{"compound": "Sn-terminated CaSnO₃(010) covered by Au(001)", "method": "ML-r2SCAN+rVV10 with HSE06 band edges", "Schottky barrier to the conduction band [eV]": 1.8}
{"compound": "CaMoO₄(112) covered by Co(0001)", "method": "ML-r2SCAN+rVV10 with HSE06 band edges", "Schottky barrier to the conduction band [eV]": 0.7}
{"compound": "Y₂O₃(110) covered by Au(111)", "method": "ML-r2SCAN+rVV10 with HSE06 band edges", "Schottky barrier to the conduction band [eV]": 3.3}
{"compound": "CaF₂(111) covered by Rh(001)", "method": "ML-r2SCAN+rVV10 with HSE06 band edges", "Schottky barrier to the conduction band [eV]": 4.2}
{"compound": "WO₃(1̄01) covered by Cd(0001)", "method": "ML-r2SCAN+rVV10 with HSE06 band edges", "Schottky barrier to the conduction band [eV]": 0.1}
{"compound": "4H-type SiC(112̄0) covered by Cr(110)", "method": "ML-r2SCAN+rVV10 with HSE06 band edges", "Schottky barrier to the conduction band [eV]": 1.3}
{"compound": "Ta₂O₅(110) covered by Pd(111)", "method": "ML-r2SCAN+rVV10 with HSE06 band edges", "Schottky barrier to the conduction band [eV]": 2.5}
{"compound": "YPO₄(100) covered by Ta(110)", "method": "ML-r2SCAN+rVV10 with HSE06 band edges", "Schottky barrier to the conduction band [eV]": 3.2}
{"compound": "Tl(0001) on SrF2(111) (fluorite structure)", "method": "ML-r2SCAN+rVV10 with HSE06 band edges", "Schottky barrier to the conduction band [eV]": 3.0}
{"compound": "Ta₂O₅(100) covered by TiN(001)", "method": "ML-r2SCAN+rVV10 with HSE06 band edges", "Schottky barrier to the conduction band [eV]": 0.5}
{"compound": "MgTiO₃(101̄4) covered by Mo(110)", "method": "ML-r2SCAN+rVV10 with HSE06 band edges", "Schottky barrier to the conduction band [eV]": 0.9}
{"compound": "Li₂SiO₃(100) covered by CuAu(101)", "method": "ML-r2SCAN+rVV10 with HSE06 band edges", "Schottky barrier to the conduction band [eV]": 3.9}
{"compound": "SrF₂(111) covered by Fe(110)", "method": "ML-r2SCAN+rVV10 with HSE06 band edges", "Schottky barrier to the conduction band [eV]": 3.1}
{"compound": "Ca(111) on MgAl2O4(001) (spinel structure)", "method": "ML-r2SCAN+rVV10 with HSE06 band edges", "Schottky barrier to the conduction band [eV]": 1.7}
{"compound": "Pt3Sn(111) on TiO2-ended BaTiO3(001) (cubic perovskite structure)", "method": "ML-r2SCAN+rVV10 with HSE06 band edges", "Schottky barrier to the conduction band [eV]": 0.4}
{"compound": "Sr-terminated SrHfO₃(101) covered by Rh(001)", "method": "ML-r2SCAN+rVV10 with HSE06 band edges", "Schottky barrier to the conduction band [eV]": 2.7}
{"compound": "Al3Sc(111) on Sc2O3(110) (bixbyite structure)", "method": "ML-r2SCAN+rVV10 with HSE06 band edges", "Schottky barrier to the conduction band [eV]": 1.6}
{"compound": "Al₂SiO₅(101) covered by Fe(110)", "method": "ML-r2SCAN+rVV10 with HSE06 band edges", "Schottky barrier to the conduction band [eV]": 2.7}
{"compound": "TiAl(101) on Li2O(111) (antifluorite structure)", "method": "ML-r2SCAN+rVV10 with HSE06 band edges", "Schottky barrier to the conduction band [eV]": 4.8}
{"compound": "Cu3Au(111) on HfO2(111) (baddeleyite structure)", "method": "ML-r2SCAN+rVV10 with HSE06 band edges", "Schottky barrier to the conduction band [eV]": 1.9}
{"compound": "brookite-type TiO₂(110) covered by Cu(111)", "method": "ML-r2SCAN+rVV10 with HSE06 band edges", "Schottky barrier to the conduction band [eV]": 0.4}
{"compound": "LiCl(001) covered by Ga(010)", "method": "ML-r2SCAN+rVV10 with HSE06 band edges", "Schottky barrier to the conduction band [eV]": 4.4}
{"compound": "Al₂SiO₅(001) covered by Ta(110)", "method": "ML-r2SCAN+rVV10 with HSE06 band edges", "Schottky barrier to the conduction band [eV]": 3.0}
{"compound": "Zr(0001) on GeO2(0001) (quartz structure)", "method": "ML-r2SCAN+rVV10 with HSE06 band edges", "Schottky barrier to the conduction band [eV]": 0.9}